{"compound": "SrCoTeRhO6", "space_group": "No. 90", "method": "ML-DFT (r2SCAN)", "Debye temperature [K]": 390}